These calculated values have been blurred a little, so none is exact.

This section concerns F on O's site next to Y on Hf's site in HfZrO4 (Pc, an ordered alloy), whose E<sub>rel</sub> (lowest found at r = 4.74 Å, q = 0, zero at the nearest pair) in approximate r2SCAN meta-GGA is about 0.2 eV.
What does approximate r2SCAN meta-GGA give for the segregation energy relative to bulk germanium of the Li interstitial at the interface between Ge and the Si(110) substrate (0.8×10¹⁴ atoms/cm²)? 0.06 eV.
For C in place of Ge or Si at the interface of Si0.5Ge0.5 on Si(111) (1.95×10¹⁴ per cm²) (remark: the alloy is an ordered stand-in), the approximate HSE06 hybrid DFT impurity energy in bulk Si<sub>0.5</sub>Ge<sub>0.5</sub> relative to bulk silicon is about -0.08 eV.
In the case of vacancy-assisted diffusion of substitutional tantalum on silver sites in fcc Ag (Fm-3m) (remark: The lowest form has the vacancy as far from the guest as the definition allows, so they may repel, and be kept together only by the definition), the vacancy formation energy from approximate r2SCAN meta-GGA is about 0.65 eV.
For vacancy-assisted diffusion of substitutional indium on titanium sites in hcp Ti (P6<sub>3</sub>/mmc), the Q<sub>d</sub> expected from approximate r2SCAN meta-GGA is about 3.10 eV.
If approximate r2SCAN meta-GGA is used for Te incorporated on Ge or Si sites at the boundary between the Si<sub>0.75</sub>Ge<sub>0.25</sub> layer and the underlying Si(001) (1.69×10¹⁴ atoms/cm²) (remark: the alloy is an ordered stand-in), the resulting segregation energy relative to bulk silicon is -0.03 eV.
Method: approximate r2SCAN meta-GGA; property: segregation energy relative to bulk silicon; structure: F as an interstitial at the interface of Ge on Si(110) (0.8×10¹⁴ per cm²); value: 0.07 eV.
In approximate HSE06 hybrid DFT, the migration barrier height along [0 0 1] associated with interstitial vanadium diffusion in polar orthorhombic HfO<sub>2</sub> (Pca2<sub>1</sub>, doubly positive, unpaired electrons: 3) (remark: r2SCAN's barrier changed by +0.32 eV from the smaller supercell to the larger, so it may not be converged in the cell's size) is about 2.85 eV.
Estimated (+3/+1) defect level above the top of the valence band for the La<sub>Zr</sub>–C<sub>O</sub> center in ordered Hf<sub>0.5</sub>Zr<sub>0.5</sub>O<sub>2</sub> (Pc, compositionally ordered alloy) (remark: the host may rearrange around C_O–La_Zr(+3)) (approximate PBE0): 3.65 eV.
System: the Sc<sub>Ti</sub>–Nb<sub>Ti</sub> center in tetragonal TiSrO<sub>3</sub> (I4/mcm) (remark: sensitive to the host's soft mode; the perfect host can distort, which the reference lacks); functional: approximate HSE06 hybrid DFT; pair binding energy (positive means attraction) for neutral pair from neutral constituents: 2.9 eV.
For Ru migration by the interstitial mechanism in Y3Al5O12 (Ia-3d, garnet, charge +1, unpaired electrons: 1), the E<sub>m</sub> (3D, upper bound) at the approximate r2SCAN meta-GGA level of theory is about 1.08 eV.
